Neural-network predictions for known or invented materials (not first-principles results).

formula & symmetry & functional & luminous transmittance of a 10 nm thick film [%] \\
\hline
PdIrSr$_{4}$ & P2$_{1}$/m & ML-DFT-r2SCAN & 39.0 \\
InLa$_{2}$Pd$_{8}$ & C2/m & ML-DFT-r2SCAN & 25.0 \\
Al$_{5}$PtHf & P4/mmm & ML-DFT-r2SCAN & 24.2 \\
Rh$_{5}$ZrSc$_{2}$B$_{2}$ & P4/mbm & ML-DFT-r2SCAN & 28.8 \\
Pt$_{2}$Mg$_{2}$Ba & I4/mmm & ML-DFT-r2SCAN & 33.1 \\
SrBa3Al8 & R3m & ML-DFT-r2SCAN & 27.2 \\
Y4Sc4AgRu & R-3 & ML-DFT-r2SCAN & 29.8 \\
In$_{3}$TaZr$_{12}$ & P4/mmm & ML-DFT-r2SCAN & 22.3 \\